* BaSnI3F (R32): ML-r²SCAN effective mass of a hole (m*_h) 1.00 mₑ
* Ca2SnSr (Cmcm): ML-r²SCAN modulus of rigidity (G) 19.7 GPa
* Li3Ir2H9 (P63/mmc): ML-r²SCAN modulus of rigidity (G) 22.3 GPa
* InAs/In0.25Al0.75As0.3125Sb0.6875 heterojunction on InAs(001): ML-HSE06 + spin-orbit coupling (remark: this method failed a lab check) valence band step from the second layer to the first layer -0.18 eV
* Ba3Te2F2 (C2/m): ML-r²SCAN+rVV10 modulus of rigidity (G) 17.2 GPa
* two-layer TcSe3F slab: ML-r²SCAN+rVV10 (remark: this method failed a lab check) work of separation W_sep 0.304 J m-2
* crystalline AgRh on amorphous HfO2: ML-r²SCAN (remark: a learned potential made the glass) unrelaxed W_ad 0.98 J m-2
* SrHfO3/CaHfO3 heterojunction on Y0.5Bi0.5GaO3(001): an ML model of a dielectric-dependent hybrid + spin-orbit coupling (remark: this method failed a lab check) valence band step from the second layer to the first layer -0.08 eV
* Gd16Bi15SbO48 (R3): ML-r²SCAN effective mass of a hole (m*_h) 7.6 mₑ
* Pnma YScO3(100) on I41/amd SrCu2O2(100): ML-r²SCAN+rVV10 (remark: this method failed a lab check) W_sep 1.31 J m-2
* Y4Zn7Pd18Au6 (P42/mnm), (111) surface: an ML model of the study of adsorption in HSE06+D4 (starting from r²SCAN's structures) HSE06-D4 adsorption energy of CO -1.60 eV
* Ge2MgSiSe4 (Pmn21), (010) slab, from the bulk band edges: ML-HSE06 VBM depth below vacuum 5.08 eV